{"formula": "SrSnO3/YScO3 heterojunction on a (001) KNbO3 substrate", "xc": "an ML model of a dielectric-dependent hybrid+SOC", "remark": "this method failed a lab check", "hole barrier from the first layer into the second [eV]": -0.84}
{"formula": "β-AlxIn1−xGaO3 (x = 0.5)/β-(AlxGa1−x)2O3 (x = 0.25) heterojunction on a (010) β-Al0.75In0.5Ga0.75O3 substrate", "xc": "an ML model of a dielectric-dependent hybrid+SOC", "remark": "this method failed a lab check", "hole barrier from the first layer into the second [eV]": 0.08}
{"formula": "SrxCa1−xTiO3 (x = 0.5)/BiAlxSc1−xO3 (x = 0.25) heterojunction on a (001) Y0.5Bi0.5Ga0.75Lu0.25O3 substrate", "xc": "an ML model of a dielectric-dependent hybrid+SOC", "remark": "this method failed a lab check", "hole barrier from the first layer into the second [eV]": -0.89}
{"formula": "PbHfO3/CaHf0.25Sn0.75O3 on SrTiO3(001)", "xc": "an ML model of a dielectric-dependent hybrid+SOC", "remark": "this method failed a lab check", "hole barrier from the first layer into the second [eV]": 1.56}
{"formula": "KTaxSb1−xO3 (x = 0.5)/SrxPb1−xTiO3 (x = 0.5) heterojunction on a (001) SrTiO3 substrate", "xc": "an ML model of a dielectric-dependent hybrid+SOC", "remark": "this method failed a lab check", "hole barrier from the first layer into the second [eV]": -1.70}
{"formula": "PbZrxTi1−xO3 (x = 0.75)/PbHfxTi1−xO3 (x = 0.75) heterojunction on a (001) NdScO3 substrate", "xc": "an ML model of a dielectric-dependent hybrid+SOC", "remark": "this method failed a lab check", "hole barrier from the first layer into the second [eV]": 0.02}
{"formula": "β-(AlxGa1−x)2O3 (x = 0.25)/β-(AlxGa1−x)2O3 (x = 0.25) heterojunction on a (001) β-Al0.5Ga1.5O3 substrate", "xc": "an ML model of a dielectric-dependent hybrid+SOC", "remark": "this method failed a lab check", "hole barrier from the first layer into the second [eV]": 0.00}
{"formula": "Ca0.5Pb0.5SnO3/SrSnO3 on SrSnO3(001)", "xc": "an ML model of a dielectric-dependent hybrid+SOC", "remark": "this method failed a lab check", "hole barrier from the first layer into the second [eV]": 1.33}
{"formula": "β-Al0.75In0.25GaO3/β-Al0.75Ga1.25O3 on β-Al1.25Ga0.75O3(010)", "xc": "an ML model of a dielectric-dependent hybrid+SOC", "remark": "this method failed a lab check", "hole barrier from the first layer into the second [eV]": 0.05}
{"formula": "BaSnO3/PbHfO3 on PrScO3(001)", "xc": "an ML model of a dielectric-dependent hybrid+SOC", "remark": "this method failed a lab check", "hole barrier from the first layer into the second [eV]": -1.40}
{"formula": "Ba0.5Pb0.5Hf0.25Sn0.75O3/KxAg1−xNbO3 (x = 0.5) heterojunction on a (001) SrTiO3 substrate", "xc": "an ML model of a dielectric-dependent hybrid+SOC", "remark": "this method failed a lab check", "hole barrier from the first layer into the second [eV]": -0.10}
{"formula": "CaHfO3/BaHfxSn1−xO3 (x = 0.75) heterojunction on a (001) SrSnO3 substrate", "xc": "an ML model of a dielectric-dependent hybrid+SOC", "remark": "this method failed a lab check", "hole barrier from the first layer into the second [eV]": 0.14}
{"formula": "BaSn0.5Ge0.5O3/K0.5Na0.5Ta0.25Nb0.75O3 on Ca0.5Pb0.5HfO3(001)", "xc": "an ML model of a dielectric-dependent hybrid+SOC", "remark": "this method failed a lab check", "hole barrier from the first layer into the second [eV]": -0.16}
{"formula": "KTaO3/NaNbO3 heterojunction on a (001) Ba0.5Pb0.5TiO3 substrate", "xc": "an ML model of a dielectric-dependent hybrid+SOC", "remark": "this method failed a lab check", "hole barrier from the first layer into the second [eV]": -0.18}
{"formula": "β-Al0.25In0.25Ga1.5O3/β-Al1.25In0.5Ga0.25O3 heterojunction on a (−201) β-Al0.75Ga1.25O3 substrate", "xc": "an ML model of a dielectric-dependent hybrid+SOC", "remark": "this method failed a lab check", "hole barrier from the first layer into the second [eV]": 0.01}
{"formula": "PbSnO3/BaxPb1−xSnO3 (x = 0.5) heterojunction on a (001) PbSnO3 substrate", "xc": "an ML model of a dielectric-dependent hybrid+SOC", "remark": "this method failed a lab check", "hole barrier from the first layer into the second [eV]": 0.57}